# Learned estimates of DFT results for possibly hypothetical materials

Task: estimate the ML-r2SCAN result for trigonal TmCo4Si2Pt6 (P3m1).
Answer: reflectance (650 nm) 58.3 %

Q: What does ML-r2SCAN give for Co2MoIr4Rh (R3m)?
A: The reflectance (650 nm) is 70.7 %.